- crystalline Ta<sub>3</sub>TiC<sub>4</sub> on a-HfO<sub>2</sub>, with 4.5 interfacial O atoms per nm²: ML-r2SCAN (remark: a learned potential made the glass; this method failed a lab check) effective work function 3.85 eV
- Ag<sub>2</sub>ZnSiTe<sub>2</sub>Se<sub>2</sub> (P-6m2): ML-r2SCAN high-frequency dielectric constant 8.3
- a-SiO<sub>2</sub>/a-HfO<sub>2</sub> interface with AgO_x interlayer (Ag dose 10.9×10¹⁴ cm⁻²): ML-r2SCAN (remark: a learned potential made the glass; this method failed a lab check; the HfO2 is largely crystalline) threshold voltage shift -0.945 V
- CaC2O4H2 (P21): ML-r²SCANh high-frequency dielectric constant 2.46
- TcFe4GaSi2 (P4/mmm): ML-r2SCAN rigidity modulus 102 GPa
- Ti<sub>3</sub>CrC (100) surface (Pm-3m): ML-r2SCAN γ<sub>surf</sub> 1.85 J/m^2
- Mg<sub>2</sub>SnTe<sub>4</sub> (Pnma): ML-r²SCAN+rVV10 hole effective mass 0.70 mₑ
- LaGaO<sub>3</sub>(100) with a Sb(0001) overlayer: ML-r²SCAN+rVV10 (remark: this method failed a lab check) ideal work of separation 0.42 J/m^2
- Sr<sub>5</sub>ZnO<sub>6</sub> (C2/m): ML-r²SCAN+U incompressibility 94 GPa
- a-Si<sub>0.94</sub>Ti<sub>0.06</sub>O<sub>1.58</sub>N<sub>0.28</sub>: an ML model of a learned potential dens. 2.38 g cm⁻³
- a-Al<sub>2</sub>O<sub>3</sub>-SiO<sub>2</sub>-Bi<sub>2</sub>O<sub>3</sub> (36.1 mol% SiO<sub>2</sub> and 15.6 mol% Bi<sub>2</sub>O<sub>3</sub>, balance Al<sub>2</sub>O<sub>3</sub>): ML-r²SCAN+rVV10 (remark: a learned potential made the glass) dens. 4.29 g cm⁻³
- Co2GaMo (P4/mmm): ML-r2SCAN incompressibility 193 GPa